Predictions of a model fitted to DFT for known or invented materials (not simulated directly).

When Tl vacancy in Tl2MgSnS4 in I-42m (in the growth that favours it most) is calculated with ML-r2SCAN with HSE06 band edges (remark: further charges may be stable), the formation energy for E_F in the middle of the band gap is 0.05 eV.
We ran ML-r2SCAN with HSE06 band edges on a N dopant on a S site in monoclinic Cu2 Hg1 S2 Si1 Te2 in C2, no. 5 (defect formation energy minimized over growth conditions) (remark: further charges may be stable) and found that its formation energy for E_F in the middle of the band gap is 2.83 eV.
When a native Ca interstitial in orthorhombic ordered Sr₀.₅Ca₁.₅Ge in Pmc2₁, no. 26 (defect formation energy minimized over growth conditions) is calculated with ML-r2SCAN with HSE06 band edges (remark: further charges may be stable), the formation energy for E_F in the middle of the band gap is 2.06 eV.
When Hf on Ni's site in CuNiAlO4 in P4122 is calculated with an ML model of the study of a defect (r2SCAN, against HSE06's band edges) (remark: further charges may be stable), the defect formation energy at mid-gap under the most favorable growth conditions is 1.17 eV.
When a missing As atom in trigonal As1 Rb1 Te2 Y2 in P-3m1, no. 164 (defect formation energy minimized over growth conditions) is calculated with ML-r2SCAN+rVV10 with HSE06 band edges (remark: further charges may be stable), the formation energy for E_F in the middle of the band gap is 0.27 eV.
We ran an ML model of the study of a defect (r2SCAN, against HSE06's band edges, with one trapped carrier's self-interaction removed) on the H interstitial in orthorhombic In1 La3 O6 in Cmc2₁, no. 36 (remark: further charges may be stable) and found that its defect formation energy at mid-gap under the most favorable growth conditions is 0.16 eV.
When Mg on the Zn site in orthorhombic La2 Mg1 Se5 Zn1 in Cmc2₁, no. 36 (defect formation energy minimized over growth conditions) is calculated with ML-r2SCAN+rVV10 with HSE06 band edges (remark: further charges may be stable), the formation energy for E_F in the middle of the band gap is 0.14 eV.
We ran an ML model of the study of a defect (r2SCAN, against HSE06's band edges) on a Si dopant on a Ga site in rhombohedral ordered Ga₀.₅Al₀.₅Sb in R3m, no. 160 (remark: further charges may be stable) and found that its defect formation energy at mid-gap under the most favorable growth conditions is 0.70 eV.
We ran ML-r2SCAN with HSE06 band edges on a Dy dopant on a Pb site in monoclinic lead fluoride sulfate in C2/c, no. 15 (defect formation energy minimized over growth conditions) (remark: further charges may be stable) and found that its formation energy for E_F in the middle of the band gap is 0.74 eV.
We ran ML-r2SCAN with HSE06 band edges on an In dopant on an Y site in monoclinic N1 O1 S2 Y3 in C2/m, no. 12 (defect formation energy minimized over growth conditions) (remark: further charges may be stable) and found that its formation energy for E_F in the middle of the band gap is 1.63 eV.
We ran an ML model of the study of a defect (r2SCAN+rVV10, against HSE06's band edges, with one trapped carrier's self-interaction removed) on an As dopant on a Se site in orthorhombic Be1 Se2 Zn1 in Pna2₁, no. 33 (remark: further charges may be stable) and found that its defect formation energy at mid-gap under the most favorable growth conditions is 0.21 eV.
We ran an ML model of the study of a defect (r2SCAN+rVV10, against HSE06's band edges) on interstitial H in Sc2TeO2 in Immm (remark: further charges may be stable) and found that its defect formation energy at mid-gap under the most favorable growth conditions is 1.37 eV.